These calculated values have been blurred a little, so none is exact.

The predicted work of separation for Sb$_{2}$Se$_{3}$(100)/AgLaOS(102), using approximate r2SCAN+rVV10, is about 0.5 J/m^2.
If approximate HSE06 with spin–orbit coupling is used for the AlSb–In$_{0.875}$Ga$_{0.125}$As$_{0.75}$Sb$_{0.25}$ heterointerface on a (110) GaSb substrate, the resulting CBM of the second layer relative to the first layer is about -1.46 eV.
Entry for Li on the Mg site next to N on the O site (LiMg–NO) in MgO (magnesium oxide) (Fm$\bar{3}$m): approximate r²SCAN metastable trap level E$_{t}$ − E$_{v}$ (+2/+3) = 0.38 eV.
Property: p-type Schottky barrier; system: crystalline Re3Hf on amorphous ZrO2 (remark: a learned potential made the glass; doubtful); approximate r2SCAN with HSE06 band edges value: 3.96 eV.
Within the approximate HSE06 approximation, the donor ionization energy (0/+1) for Be on the Ga site next to Fe on the Ga site (BeGa–FeGa) in monoclinic gallium oxide takes the value about 3.9 eV.
Approximate r2SCAN (VASP, on a learned potential's structure, coarse mesh) | a Σ9(221) grain boundary in Ir with H in hole 1 and H in hole 2 and H in hole 3 | grain boundary segregation energy per defect | -0.57 eV
The value we adopt for the approximate HSE06 trap level E$_{t}$ − E$_{v}$ (0/+1) of Ca on Zr's site next to Ga on Zr's site in monoclinic ZrO2 (P21/c) (remark: the host may rearrange around Ca_Zr–Ga_Zr(+1); a lower state of Ca_Zr–Ga_Zr(+1) may be missing; the host may rearrange around Ca_Zr–Ga_Zr(0)) is about 0.53 eV.
Applied to the Sn-doped a-Ti$_{0.50}$Si$_{0.50}$/Si contact (sample 4, dopant on Si site 2 in the film, coordination 5 Ti + 2 Si), approximate r2SCAN (VASP, relaxed, force limit: 0.01, spin orbit: False) gives the segregation energy relative to the bulk as about -0.74 eV.
In this work, the change in n-type Schottky barrier height for the Sn-doped a-Mo$_{0.33}$Si$_{0.67}$/Si contact (sample 2, dopant on Si site 1 in plane 2, with 4 Si neighbors) at the approximate r2SCAN (VASP, unrelaxed, k points: 4, spin orbit: False) level is about 0.0 eV.
The E$_{b}$ (solute–vacancy, positive = attractive) for diffusion of W-site Mo via W vacancies in bcc tungsten (Im$\bar{3}$m), according to approximate r²SCAN, is 0.00 eV.
Applied to antimony occupying the arsenic site at the boundary between the In$_{0.5}$Al$_{0.5}$As layer and the underlying In$_{0.5}$Ga$_{0.5}$As(001) (1.44×10¹⁴/cm²), approximate r²SCAN gives the dopant energy on the As sublattice deep inside In$_{0.5}$Ga$_{0.5}$As, relative to the primary interface site as about 0.0 eV.
Within approximate r²SCAN, the segregation energy from bulk Si for substitutional Pb on Ge or Si sites at the Ge/Si(111) interface (1.95×10¹⁴/cm²) comes to about -0.1 eV.
